Mg₃Cd₃Te₄S₂ (No. 15) / ML-r2SCAN+rVV10 (remark: without LO-TO splitting) / highest zone-center phonon frequency: 346 cm⁻¹
barium manganese tin oxide (Ba₂MnSnO₆) (No. 139) / ML-r2SCAN+U (remark: without LO-TO splitting) / highest zone-center phonon frequency: 713 cm⁻¹
MgGa₃GeN₅ (No. 31) / ML-r2SCAN (remark: without LO-TO splitting) / highest zone-center phonon frequency: 760 cm⁻¹
RbNa(NH₂)₂ (No. 62) / ML-r2SCAN+rVV10 (remark: without LO-TO splitting) / highest zone-center phonon frequency: 3545 cm⁻¹
NH4F·NH3 (Pca21) / ML-r2SCAN+rVV10 (remark: without LO-TO splitting) / highest zone-center phonon frequency: 3690 cm⁻¹
lithium titanium pyrophosphate (No. 4) / ML-r2SCAN+U (remark: without LO-TO splitting) / highest zone-center phonon frequency: 1230 cm⁻¹
MoO3 (R3c) / ML-r2SCAN (remark: without LO-TO splitting) / highest zone-center phonon frequency: 1028 cm⁻¹
Ga₂SiHgAsS₄ (No. 14) / ML-r2SCAN+rVV10 (remark: without LO-TO splitting) / highest zone-center phonon frequency: 542 cm⁻¹
LaNd3Ga4O12 (Pm) / ML-r2SCAN (remark: without LO-TO splitting) / highest zone-center phonon frequency: 682 cm⁻¹
Li₃V₂In₃Sn₃Se₁₆ (No. 2) / ML-r2SCAN+rVV10 (remark: without LO-TO splitting) / highest zone-center phonon frequency: 321 cm⁻¹
CsNb₁₂C₆O₆ (No. 162) / ML-r2SCAN (remark: without LO-TO splitting) / highest zone-center phonon frequency: 709 cm⁻¹
Ca₆La₂PS₃O₈ (No. 6) / ML-r2SCAN (remark: without LO-TO splitting) / highest zone-center phonon frequency: 839 cm⁻¹
CsHBr₂ (No. 11) / ML-r2SCANh (remark: without LO-TO splitting) / highest zone-center phonon frequency: 1322 cm⁻¹
Sr3Si6O9N4 (P-1) / ML-r2SCAN (remark: without LO-TO splitting) / highest zone-center phonon frequency: 1151 cm⁻¹
Ni5RhPt6 (Immm) / ML-r2SCAN (remark: without LO-TO splitting) / highest zone-center phonon frequency: 239 cm⁻¹
LaMg2TaN4 (I-42m) / ML-r2SCAN (remark: without LO-TO splitting) / highest zone-center phonon frequency: 794 cm⁻¹